Values estimated by a neural network for real and hypothetical materials (not simulated directly):

Formula & Symmetry & System & Functional & Remark & Result \\
\hline
K$_{3}$AlTl$_{6}$Ga$_{2}$F$_{18}$ & P1 & - & ML-HSE06 & - & high-frequency dielectric constant ε$_{∞}$ 2.67 \\
RbGaO2 & Pna21 & - & ML-r2SCAN+rVV10 & - & formation energy from the elements -2.06 eV atom⁻¹ \\
Hg$_{3}$CrO$_{6}$ & P$\bar{1}$ & - & ML-r2SCAN & - & hole effective mass 2.11 m_0 \\
Be$_{2}$NiSiSe$_{4}$ & Cmc2$_{1}$ & - & ML-r2SCAN and HSE06 & - & low-frequency dielectric constant 9.4 \\
(011) MgCeHfPN$_{5}$ surface & Fmmm & - & ML-r2SCAN & - & ionization potential 5.03 eV \\
Mn$_{3}$P$_{24}$Ir$_{5}$C$_{3}$ & P$\bar{4}$c2 & - & ML-r2SCAN & - & high-frequency dielectric constant ε$_{∞}$ 17.0 \\
Mn$_{12}$Cr$_{3}$CuTe$_{12}$Se$_{4}$ & P$\bar{4}$3m & neutral V$_\text{Mn}$ center, Mn-rich & ML-r2SCAN & - & defect formation energy 1.14 eV \\
Er2HgO4 & Fd-3m & (111) surface & ML-r2SCAN & - & γ$_{surf}$ 1.20 J m⁻² \\
(100) CaY$_{8}$Sc$_{10}$Te$_{24}$S$_{21}$ surface & F$\bar{4}$3m & - & ML-RPBE & - & CO adsorption energy using the revised PBE functional of Hammer, Hansen and Nørskov -0.25 eV \\
Fm$\bar{3}$m TbAs(100)/I$\bar{4}$2m Cu$_{2}$ZnGeSe$_{4}$(103) & - & - & ML-r2SCAN+rVV10 with HSE06 band edges & this method failed a lab check; 4f levels left out & electron injection barrier 0.18 eV \\
Ba$_{2}$YBiO$_{6}$ & Fm$\bar{3}$m & - & ML-r2SCAN & without LO-TO splitting & highest phonon wavenumber at q = 0 (without LO–TO splitting) 719 cm^-1 \\
CsBF4 & Pnma & K on Cs's site, in the growth that favours it most & ML-r2SCAN with HSE06 band edges & further charges may be stable & formation energy with the Fermi level at midgap 0.10 eV \\
a-Ti$_{0.47}$Sc$_{0.36}$Sr$_{0.17}$O$_{1.65}$ & - & - & ML-r2SCAN & a learned potential made the glass & ΔE$_{form}$ -3.18 eV atom⁻¹ \\
SrCaAu4Zn2 & R-3m & (02-21) surface & ML-r2SCAN & - & γ$_{surf}$ 0.78 J m⁻² \\
3C-SiC(001)/Ca$_{5}$Au$_{2}$ interface & - & - & ML-r2SCAN with HSE06 band edges & this method failed a lab check & electron injection barrier 0.51 eV \\
P4$_{2}$/mnm FeF$_{2}$(110) on an Amm2 La$_{4}$O$_{4}$Se$_{3}$(110) substrate & - & - & ML-r2SCAN+rVV10 & this method failed a lab check & work of separation per unit area 1.32 J m⁻² \\
a-SiCaAlO$_{x}$N$_{y}$ (Si:Ca:Al = 65:26:9, O:N = 89:11) & - & - & ML-r2SCAN+rVV10 & a learned potential made the glass & per-atom formation energy -2.88 eV atom⁻¹ \\
(20$\bar{1}$) Lu$_{2}$Mn$_{2}$Co$_{2}$Sn$_{6}$Ge surface & C2/m & - & ML-r2SCAN & - & γ$_{surf}$ 0.90 J m⁻² \\
Mn$_{2}$Fe$_{9}$Ni$_{3}$Ir$_{2}$ & Cmc2$_{1}$ & - & ML-r2SCAN & - & K$_{0}$ 175 GPa \\
MnN & P63mc & - & ML-r2SCAN & - & formation energy from the elements -0.46 eV atom⁻¹ \\
ordered Ca$_{0.5}$Sr$_{0.5}$O & P4/mmm & - & ML-r2SCAN & - & K$_{0}$ 102 GPa \\
GdCu$_{2}$Ge$_{2}$ & I4/mmm & - & ML-PBEsol & - & electrical resistivity at 300 K 14.7 uOhm cm \\
Ba$_{24}$Bi$_{8}$O$_{43}$ & P1 & - & ML-HSE06 & - & estimated E$_{g}$ 2.17 eV \\
Lu$_{2}$ZrN$_{2}$ & Immm & - & ML-r2SCAN & - & shear modulus G 94 GPa \\
ZnAlAsS & Pca2$_{1}$ & As$_\text{Al}$ center, in the growth that favours it most & ML-r2SCAN+rVV10 with HSE06 band edges & further charges may be stable & formation energy with the Fermi level at midgap 1.78 eV \\
Ga$_{4}$SnTe$_{4}$Ru$_{4}$Se$_{2}$S$_{9}$ & C2/c & at 300 K & ML-r2SCAN & - & isotopically pure lattice thermal conductivity 5.1 W/(m·K) \\
Rb$_{2}$La$_{2}$HfMo$_{4}$Au$_{2}$O$_{21}$ & R$\bar{3}$ & V$_\text{O}$ center, in the growth that favours it most & ML-r2SCAN with HSE06 band edges & further charges may be stable & formation energy with the Fermi level at midgap 2.02 eV \\
Al3Co10Cu2 & Fm-3m & (001) surface & ML-r2SCAN & - & electron work function 4.46 eV \\
AgCu$_{2}$TaTe$_{2}$Se$_{2}$ & Cmm2 & H$_\text{i}$ center & an ML model of the study of a defect (r2SCAN, against HSE06's band edges) & further charges may be stable & energy of formation of the defect with the Fermi energy at the gap centre, in the growth limit that favours it 1.95 eV \\
TeSb2O6 & Aea2 & - & ML-r2SCAN & - & hole effective mass 1.90 m_0 \\
amorphous boron-hydrogen (60 at.% B and 40 at.% H, 2.551 g/cm3) & - & - & ML-r2SCAN+rVV10 & a learned potential made the glass & modulus of elasticity in tension 425 GPa \\
(10$\bar{1}$0) Ti$_{10}$Ga$_{3}$Li$_{3}$ surface & P$\bar{6}$2m & - & ML-r2SCAN & - & electron work function 3.83 eV \\